## monolayer WS2 on IrTe2
ML-r2SCAN+rVV10 results
unrelaxed work of adhesion: 0.3 J m-2

## InAuMg (space group I2_12_12_1)
ML-r2SCAN results
plasma frequency: 6.1 eV

## WTe2S7 (space group P212121)
ML-r2SCAN+D4 results
enthalpy of formation: -0.2 eV atom⁻¹

## CuC3N3H4Cl (space group P-1)
ML-HSE06 results
high-frequency dielectric constant ε_∞: 3.0

## Sc(0001) on MgTiO3(10−14) (ilmenite structure)
ML-r2SCAN+rVV10 with HSE06 band edges results
n-type barrier height: 0.7 eV

## CsS4 (space group P2_1/c)
ML-r2SCAN results
isotope-pure κ_ph at T = 300 K, averaged over directions (BTE, r2SCAN): 0.4 W/mK

## BaLa7In2As3S2 (space group C2)
ML-r2SCAN+D4 results
estimated electronic band gap: 0.0 eV

## ZrBa2O4 (space group I4/mmm), silver at an interstitial site (Ag_i)
an ML model of the study of a defect (r2SCAN, against HSE06's band edges) results
remark: further charges may be stable
defect formation energy (DFE) with E_F at the center of the band gap, under defect-favoring growth conditions: 3.3 eV

## glassy Si0.57Zr0.34Ca0.09O0.88N0.69
ML-r2SCAN results
remark: a learned potential made the glass
static k value: 13

## amorphous SiO2/HfO2 with a mixed-oxide dipole layer (50% C, 50% La)
ML-r2SCAN results
remark: a learned potential made the glass; this method failed a lab check; the HfO2 is largely crystalline
ΔV_th: -0.61 V

## Hf3GeO8 (space group I-42m), oxygen self-interstitial (O_i)
ML-HSE06 results
remark: further charges may be stable
(0/+) charge transition level above the VBM: 0.9 eV

## Pt2Ag2Rb3Br7 (space group C2/m)
ML-r2SCAN+rVV10 results
hole effective mass: 2.8 m_e

## Na2KPO4 (space group I-42m), (0 0 1) face
ML-r2SCAN results
E_surf: 0.6 J m-2

## AlAs0.6875Sb0.3125/Zn0.125Mg0.875S0.125Se0.875 on InP(001)
ML-HSE06+SOC results
remark: this method failed a lab check
conduction band step from the first layer to the second layer: -0.1 eV

## Pt2ZnAlGeSi (space group Pnma)
ML-r2SCAN results
estimated electronic band gap: 0.0 eV

## Pd12Mg9Ca6Sr8 (space group P-3m1)
ML-r2SCAN results
enthalpy of formation: -0.5 eV atom⁻¹